Output of a DFT surrogate for known or invented materials:

ML-r2SCAN+rVV10 shifted to the HSE06 gap predicts that ordered Cs0.5Na0.5AlBr4 in R-3 has a V-number of 37.7.

ML-DFT (r2SCAN) predicts that half-Heusler HoNiSb has a phonon free energy Fph(600 K) of -176 meV/atom.

ML-DFT (r2SCAN) gives CrGe2O8Ti in I-4m2 a spectral reflectance R(λ) at 550 nm of 14.6 %.

ML-r2SCAN+U and HSE06 predicts that Ge3Y7O13I in F-43c has an ε_ion of 14.2.

ML-DFT (r2SCAN) gives I2SnTi3Zr3 in P-62m a mean sound velocity vm of 2.64 km s⁻¹.

ML-DFT (r2SCAN) gives Al4Au4Ca3 in I-43m a Poisson's ratio ν of 0.408.

ML-r2SCAN+rVV10 gives LaBi3O4Br4 in Amm2 a predicted Eg (with SOC) of 2.15 eV.

ML-DFT (r2SCAN) predicts that Ba2Cu3NaS5 in C2/m has a formation energy with SOC of -1.22 eV/atom.

ML-DFT (r2SCAN) gives Ag2K2S4U in Pm (at T = 300 K) a median phonon scattering time for heat-carrying modes of 7.7 ps.

ML-r2SCAN+rVV10 predicts that AgCuSe4Tl2 in I-4 has a spectral reflectance R(λ) at 650 nm of 33.5 %.

ML-DFT (r2SCAN) gives RbGaF3 in Fm-3m a predicted Eg (with SOC) of 4.54 eV.

ML-DFT (r2SCAN) gives AuBF6 in P-1 a TD of 188 K.